Approximate values from a learned model for known or invented materials:

RuAs2 (space group Cmce), (010) surface | ML-DFT (r2SCAN) | electron work function: 4.9 eV
TiLaSrSbO4N2 (space group P21, No. 4) | ML-hybrid DFT (HSE06) | electronic part of the relative permittivity (ε_el): 5.5